These notes report only estimates from a machine-learned model of what the named methods would give, not calculations or measurements. Some random noise has been added.

Q: What is the ML-predicted r2SCAN meta-GGA interfacial segregation energy for the Ta_i defect at the boundary between Si (111) and a film of ZrMo₂ (relaxed from COD 1522745) (remark: an idealized interface)? A: -2.2 eV.
Note on Si-I containing a single tantalum interstitial attached to the vacancy-dopant cluster CV: incremental binding energy (separate cluster and interstitial minus the combined complex, all neutral) with ML-predicted HSE06 hybrid DFT is 4.12 eV.
The association energy (neutral pair from neutral constituents, positive = bound) obtained with ML-predicted HSE06 hybrid DFT for C on Ge's site next to interstitial Fe in zinc-blende SiGe (F-43m, an ordered alloy) is about 0.9 eV.
This section concerns Zr₅Ge₃ on Si (111) with a single sodium interstitial at the interface (remark: an idealized interface), whose segregation energy (best interface site versus semiconductor bulk, negative values favour pile-up) in ML-predicted r2SCAN meta-GGA is -1.64 eV.
For the Co_i defect at the junction of amorphous Ga₀.₇La₀.₃O₁.₅ and Si (001) (remark: an idealized interface; a learned potential made the glass), we find the ML-predicted r2SCAN meta-GGA interface segregation energy (lowest-energy interface site minus semiconductor bulk site) to be 0.0 eV.
For the neutral complex binding energy of the first-neighbour pair formed by a single sodium adatom and arsenic at a site normally held by Mo in 1L-MoSe₂, ML-predicted HSE06 hybrid DFT yields about 2.0 eV.
